Estimated by a model fitted to DFT

surrogate r2SCAN+rVV10 run on Pnma Ni2Si(001) on R3m Sb2TeSe2(0001) (remark: this method failed a lab check: work of separation) finished: work of separation (WoS) = 1.22 J/m^2
surrogate r2SCAN+rVV10 run on Pd3S(001) on an AuSn(10-11) substrate finished: work of separation (WoS) = 2.57 J/m^2